ML estimates for materials that may not exist (not first-principles results)

formula & symmetry & case & method & result \\
\hline
GaSb$_{0.4375}$As$_{0.5625}$/GaSb$_{0.5}$As$_{0.5}$ interface, (001) orientation, at the in-plane lattice constant of In$_{0.375}$Ga$_{0.625}$As & - & - & ML-HSE06 + spin-orbit coupling & predicted energy gap of the first layer 0.79 eV \\
Ba$_{8}$Sb$_{4}$H$_{2}$O & I4/mmm, #139 & (101) surface plane, from the bulk band edges & ML-r²SCAN+rVV10 & CBM depth below vacuum 1.66 eV \\